formula	symmetry	theory	remark	predicted direct band gap deformation potential ∂E_g,dir/∂ln V [eV]
CsNa2Li2SnP3	Cmce	ML-r2SCAN+rVV10	-	-1.1
Ca1 La2 Mn1 O6	No. 12	ML-r2SCAN+U	-	-5.4
Bi1 F14 K1 Li6 Ni1	No. 148	ML-r2SCAN+U	-	-0.3
Ba6 F1 N1 Sn2	No. 14	ML-r2SCAN+rVV10	-	1.4
Ni2CrSbO6	P21/m	ML-r2SCAN+U	-	-2.4
IBr3	P-1	ML-r2SCAN+rVV10	-	0.9
MgAl2Te3S	P2221	ML-r2SCAN+rVV10	-	1.2
C6 Cs2 K1 Mn1 N6	No. 14	ML-r²SCAN	-	0.3
AgCN4H4	No. 2	ML-r²SCAN	-	0.1
Al8 O26 Sn4 Ti3	No. 4	ML-r²SCAN	-	-2.9
LaYO3	Pnma	ML-r²SCAN	-	-2.0
H30PbC36Br2N8	C2/m	ML-r2SCAN+rVV10	-	1.1
F1 Ho4 O16 Rb5 Si4	No. 82	ML-r²SCAN	4f levels left out	-7.0
Cr1 O6 Sb1 Sr2	No. 15	ML-r2SCAN+U	-	-4.5
Bi2 Mg1 O6 Ti1	No. 146	ML-r2SCAN+U	-	1.9
S6 Sc1 Se1 Sr4 Y1	No. 62	ML-r2SCAN+rVV10	-	2.1